Surrogate-model predictions

crystal  space group  case  method  result
theta-Al2O3  C2/m  Ga on the Al site paired with Lu substituting for Al  ML-predicted HSE06  neutral binding energy 0 eV
m-HfO2  -  1NN complex of interstitial Cu with the P-on-Hf substitution  surrogate HSE06  binding energy (positive if they attract) (Fermi level at mid-gap) 0.74 eV
4H-SiC  P63mc  Ge on Si's site next to interstitial Li  surrogate HSE06  binding energy (positive if they attract) (Fermi level at the conduction band's bottom) 0.07 eV